The ML-estimated band gap exhibited by IrP₁.₆Si₀.₄ is 1.80 eV. The ML-estimated formation energy exhibited by Ba₁₃Mn₂ is 0.05 eV/atom. The ML-estimated formation energy exhibited by Nb₂Cl₃ is -1.55 eV/atom. The ML-estimated indentation hardness exhibited by Hf₀.₆₅W₀.₃₅C is 12.9 GPa. The ML-estimated a-axis lattice constant exhibited by I4/mmm Tb₂GaO₂ is 4.487 ångströms. The ML-estimated Debye temperature θ_D exhibited by Y₄Ni₁₁Sn₂₀ is 330 kelvins. The ML-estimated band gap exhibited by AlSb₀.₆P₀.₄ is 2.21 eV. The ML-estimated band gap exhibited by CsLi₃Nd₂Te₅ is 1.03 eV.